Within ML-r2SCAN, Cd in Co at 600 K is found to have a free energy of segregation to grain boundaries of -0.7 eV.
Sc in Mo at 700 K was studied in ML-r2SCAN, where its free energy of segregation to grain boundaries equals -0.5 eV.
Pd in Al at 750 K was studied in ML-r2SCAN, where its free energy of segregation to grain boundaries equals -0.4 eV.
Zr-doped Rh at 600 K was studied in ML-r2SCAN, where its free energy of segregation to grain boundaries equals -0.6 eV.